Q: What does ML-r2SCAN, quasi-harmonic to first order give for YCoB2O6 (P-1)?
A: The r2SCAN-calculated average linear thermal expansivity at T = 300 K is 5 ×10⁻⁶ K⁻¹.